# Properties predicted by machine learning (not simulated directly)

## BaLi4CdCu4F20 (I422)
ML-r2SCAN and HSE06 results
vibrational part of the static dielectric constant: 3.87

## MnNi4P2H2O13 (C2/m, no. 12)
ML-r2SCAN+U and HSE06 results
vibrational part of the static dielectric constant: 4.25

## CaY2MgO6 (P2_1/c, no. 14)
ML-r2SCAN+U and HSE06 results
vibrational part of the static dielectric constant: 11.3

## KNaTiF6 (P2_1/c, no. 14)
ML-r2SCAN+rVV10 and HSE06 results
vibrational part of the static dielectric constant: 4.36

## ZnTm2O4 (Pnma, no. 62)
ML-r²SCAN results
vibrational part of the static dielectric constant: 9.9

## CaFeO4 (I4_1/a, no. 88)
ML-r2SCAN+U and PBEsol+U results
vibrational part of the static dielectric constant: 8.7

## BaTm2O4 (Pnma)
ML-r²SCAN results
vibrational part of the static dielectric constant: 13.3

## Rb2C3O3N3H (Cmcm)
ML-r²SCAN results
vibrational part of the static dielectric constant: 3.42

## Be3Si4Sb2Se17 (Cc, no. 9)
ML-r²SCAN results
vibrational part of the static dielectric constant: 3.06

## Li6TeO6 (R-3, no. 148)
ML-r²SCAN results
vibrational part of the static dielectric constant: 7.1

## LaGaOS2 (Pca2_1, no. 29)
ML-r²SCAN results
vibrational part of the static dielectric constant: 8.8

## SrTm2O4 (Pnma)
ML-r²SCAN results
vibrational part of the static dielectric constant: 13.1

## TbAuSn (F-43m, no. 216)
ML-r²SCAN results
vibrational part of the static dielectric constant: 1.61

## RbBiGeO4 (P2_1/c, no. 14)
ML-r2SCAN and r2SCAN+rVV10 results
vibrational part of the static dielectric constant: 9.3

## CuTiF6 (P-1, no. 2)
ML-PBEsol+U results
vibrational part of the static dielectric constant: 5.9

## YBiO3 (Pnma, no. 62)
ML-r2SCAN+U and HSE06 results
vibrational part of the static dielectric constant: 21.2

## Cs2AgH2Au (P6_3mc, no. 186)
ML-r2SCAN and r2SCAN+rVV10 results
vibrational part of the static dielectric constant: 3.11

## Ca4Se3S (Pm-3m)
ML-r²SCAN results
vibrational part of the static dielectric constant: 6.4

## CaSnF6 (P312, no. 149)
ML-r²SCAN results
vibrational part of the static dielectric constant: 2.93

## Cu2NdO4 (I41/a)
ML-r²SCAN results
vibrational part of the static dielectric constant: 6.1

## AgSrV2O7 (C2)
ML-r2SCAN and HSE06 results
vibrational part of the static dielectric constant: 7.5

## Cs2HgPdF6 (Fm-3m)
ML-r2SCAN+U and HSE06 results
vibrational part of the static dielectric constant: 5.4

## NaLiSc2Te4 (P3m1)
ML-r2SCAN and r2SCAN+rVV10 results
vibrational part of the static dielectric constant: 9.4

## GaGeO3 (P-31m)
ML-r2SCAN and r2SCAN+rVV10 results
vibrational part of the static dielectric constant: 4.9

## K3ClO5 (Cmcm, no. 63)
ML-r²SCAN results
vibrational part of the static dielectric constant: 4.34

## K14NaBiS9 (P-1, no. 2)
ML-r2SCAN and r2SCAN+rVV10 results
vibrational part of the static dielectric constant: 4.02

## Cs3RbNaSc8Cu3S16 (P-1, no. 2)
ML-r2SCAN and r2SCAN+rVV10 results
vibrational part of the static dielectric constant: 8.8

## RbSc5Se8 (C2/m, no. 12)
ML-r2SCAN and r2SCAN+rVV10 results
vibrational part of the static dielectric constant: 13.0

## LiAlP2S6 (R3, no. 146)
ML-r2SCAN and r2SCAN+rVV10 results
vibrational part of the static dielectric constant: 3.33

## Mg6Cd2Te5S3 (P3m1, no. 156)
ML-r2SCAN and r2SCAN+rVV10 results
vibrational part of the static dielectric constant: 2.78

## RbHS2O7 (P-1, no. 2)
ML-r²SCAN results
vibrational part of the static dielectric constant: 2.93

## Mn3Ge6HN4O12 (Pbam, no. 55)
ML-r²SCAN results
vibrational part of the static dielectric constant: 5.0